| crystal | method | remark | W_sep [J m-2] |
|---|---|---|---|
| film of Ir (111) on Sn-terminated Zr2SnC (0001) | ML-r2SCAN+rVV10 | this method failed a lab check | 3.62 |
| film of Ir (111) on MoN (0001) | ML-r2SCAN+rVV10 | this method failed a lab check | 3.28 |
| film of Rh (111) on V-terminated SrVO3 (001) | ML-r2SCAN+rVV10 | this method failed a lab check | 1.93 |
| Al(001) on VN(001) (rock salt structure) | ML-r2SCAN+rVV10 | this method failed a lab check | 1.46 |
| film of Ag (001) on RuO2 (100) | ML-r2SCAN+rVV10 | this method failed a lab check | 1.30 |
| film of CuPd (110) on CaMoO4 (001) | ML-r2SCAN+rVV10 | this method failed a lab check | 0.74 |
| film of TiN (001) on Bi2O3 (010) | ML-r2SCAN+rVV10 | this method failed a lab check | 0.94 |
| Pd(001) on ZrC(110) (rock salt structure) | ML-r2SCAN+rVV10 | this method failed a lab check | 4.43 |